A fitted model's guesses for real and hypothetical materials (not first-principles results).

Q: What does ML-DFT (r2SCAN) give for Pd<sub>6</sub>AuSb in P-6m2, #187?
A: The shear modulus μ is 34.8 GPa.

Q: What does ML-DFT (r2SCAN) give for Nb3In on GaN(0001)?
A: The γ<sub>int</sub> is 0.35 J m-2.

Q: What does ML-r2SCAN+rVV10 with HSE06 band edges give for V<sub>3</sub>B<sub>4</sub>(001) (Immm) on Si<sub>2</sub>CN<sub>4</sub>(100) (Aea2) (remark: this method failed a lab check)?
A: The n-type SBH is 2.87 eV.

Task: estimate the ML-r2SCAN+D3 result for melt-quenched amorphous gallium-arsenic (57 at.% Ga and 43 at.% As) (remark: a learned potential made the glass).
Answer: E<sub>form</sub> -0.41 eV atom⁻¹

Task: estimate the ML-r2SCAN+U result for Sr<sub>2</sub>RhVO<sub>6</sub> in I4/m, #87 (calculated at 300 K).
Answer: lattice thermal conductivity without isotope scattering 3.08 W/m-K

Q: What does ML-r2SCAN+rVV10 give for WNi<sub>3</sub>P<sub>4</sub> in P2<sub>1</sub>/m, #11?
A: The shear modulus μ is 96 GPa.

Task: estimate the ML-hybrid DFT (HSE06) result for SrSb<sub>2</sub>O<sub>3</sub>(PO<sub>4</sub>)<sub>2</sub> in R-3m, #166.
Answer: ε<sub>inf</sub> 2.83

Task: estimate the ML-DFT (r2SCAN) result for Sm<sub>2</sub>Rh<sub>3</sub>Sn<sub>5</sub> in Cmc2<sub>1</sub>, #36 (remark: 4f levels left out).
Answer: predicted E<sub>g</sub> 0.00 eV

Q: What does ML-DFT (r2SCAN) give for V<sub>4</sub>Co<sub>3</sub>Ru in Pmmm, #47?
A: The predicted E<sub>g</sub> is 0.00 eV.

Task: estimate the ML-r2SCAN+rVV10 with HSE06 band edges result for potassium niobate (010) (Amm2) on top of zinc germanium nitride (010) (Pna2<sub>1</sub>).
Answer: hole barrier from KNbO<sub>3</sub> into ZnGeN<sub>2</sub> -1.90 eV

Task: estimate the ML-r2SCAN+rVV10 with HSE06 band edges result for the nickel monoaluminide (110)–1L gallium selenide interface (remark: this method failed a lab check).
Answer: n-type SBH 1.03 eV

Q: What does ML-HSE06 + spin-orbit coupling give for In0.8125Ga0.1875As0.0625P0.9375/InP on GaAs(001) (remark: this method failed a lab check)?
A: The hole barrier from In<sub>0.8125</sub>Ga<sub>0.1875</sub>As<sub>0.0625</sub>P<sub>0.9375</sub> into InP is -0.01 eV.

Task: estimate the ML-DFT (r2SCAN) result for melt-quenched amorphous Te-Sn-Zn-O (cation ratio Te:Sn:Zn = 46:28:26) (remark: a learned potential made the glass).
Answer: static relative permittivity 15.9

Q: What does ML-r2SCAN with HSE06 band edges give for PtSn in contact with cadmium sulfide (0001) (remark: this method failed a lab check)?
A: The n-type SBH is 0.35 eV.

Q: What does ML-DFT (r2SCAN) give for platinum dissolved at low concentration in Rh in Im-3m, #229?
A: The solution energy E<sub>sol</sub> (elemental solute reference) is -0.09 eV.

Q: What does ML-DFT (r2SCAN) give for RuSi26C27 in F-43m?
A: The shear modulus μ is 191 GPa.

Task: estimate the ML-DFT (r2SCAN) result for the (001) surface of FeNbO<sub>4</sub> in P2/c, #13 (from the bulk band edges).
Answer: ionization energy 7.39 eV

Q: What does ML-DFT (r2SCAN) give for melt-quenched amorphous antimony-tellurium-sulfur (55 at.% Sb, 14 at.% Te and 31 at.% S) (remark: a learned potential made the glass)?
A: The static relative permittivity is 35.0.

Q: What does ML-r2SCAN+rVV10 give for the (010) surface of Zn<sub>3</sub>Se<sub>2</sub>Te in Cc, #9?
A: The ionization energy is 5.74 eV.

Task: estimate the ML-DFT (r2SCAN) result for the (010) face of La₂Pb₂SeSO₄ in C2/c, #15.
Answer: γ<sub>surf</sub> 0.53 J m-2

Task: estimate the ML-DFT (r2SCAN) result for TaMoNi<sub>2</sub> in P4/mmm, #123.
Answer: plasma frequency 5.62 eV

Task: estimate the ML-HSE06 + spin-orbit coupling result for the AlAsP (P content 6.25%)/In<sub>0.1875</sub>Al<sub>0.8125</sub>As<sub>0.5</sub>Sb<sub>0.5</sub> interface (substrate: Al<sub>0.375</sub>Ga<sub>0.625</sub>As(001)) (remark: this method failed a lab check).
Answer: hole barrier from AlAs<sub>0.9375</sub>P<sub>0.0625</sub> into In<sub>0.1875</sub>Al<sub>0.8125</sub>As<sub>0.5</sub>Sb<sub>0.5</sub> -0.99 eV

Task: estimate the ML-DFT (r2SCAN) result for the (001) surface of Ba5Sc4O10F2 in C2/c (from the bulk band edges).
Answer: ionization energy 4.46 eV

Q: What does ML-r2SCAN+rVV10 give for melt-quenched amorphous silver-tellurium (18 at.% Ag and 82 at.% Te) (remark: a learned potential made the glass)?
A: The E-modulus is 27.4 GPa.

Q: What does ML-DFT (r2SCAN) give for PtSb on Ge(001)?
A: The γ<sub>int</sub> is 0.45 J m-2.

Q: What does ML-DFT (r2SCAN) give for Ba<sub>5</sub>TiN<sub>4</sub>F<sub>2</sub> in Amm2, #38?
A: The predicted E<sub>g</sub> is 1.27 eV.

Q: What does ML-DFT (r2SCAN) give for Al<sub>2</sub>Ge in Immm, #71?
A: The E<sub>form</sub> is 0.17 eV atom⁻¹.

Q: What does ML-DFT (r2SCAN) give for H<sub>9</sub>C<sub>8</sub>N<sub>5</sub>O<sub>4</sub> in P-1, #2?
A: The static dielectric constant is 4.42.

Q: What does ML-DFT (r2SCAN) give for Cs<sub>2</sub>Sn(BO<sub>3</sub>)<sub>2</sub> in P4<sub>2</sub>mc, #105?
A: The κ<sub>L</sub> (avg., isotopically pure, 300 K, r2SCAN-BTE) is 1.46 W/m-K.

Q: What does ML-hybrid DFT (HSE06) give for the (101) surface of Ga<sub>2</sub>SiTe in I-42d, #122 (from the bulk band edges)?
A: The ionization energy is 4.85 eV.

Task: estimate the ML-hybrid DFT (HSE06) result for a neutral oxygen monovacancy in ZrSnO<sub>4</sub> in P2/c, #13 (O-rich).
Answer: energy of formation 4.48 eV

Task: estimate the ML-DFT (r2SCAN) result for the F impurity in Al at T = 850 K.
Answer: grain-boundary segregation free energy ΔG<sub>seg</sub> -0.72 eV